* orthorhombic barium germanate, point defect K_Ba, in the growth that favours it most: ML-r2SCAN with HSE06 band edges (remark: further charges may be stable) formation energy for EF in the middle of the band gap 0.47 eV
* SrCa2SnTe4 (space group No. 139), point defect H_i: an ML model of the study of a defect (r2SCAN, against HSE06's band edges) (remark: further charges may be stable) E_f(defect) at EF = (EV + EC)/2 for the most favorable chemical potentials 1.82 eV
* CdSe (cadmium selenide) (space group No. 186), point defect Cd_i, in the growth that favours it most: ML-r2SCAN+rVV10 with HSE06 band edges (remark: further charges may be stable) formation energy for EF in the middle of the band gap 0.57 eV
* CuCdBiS3 (space group No. 62), point defect Mg_Cu, in the growth that favours it most: ML-r2SCAN with HSE06 band edges (remark: further charges may be stable) formation energy for EF in the middle of the band gap 0.59 eV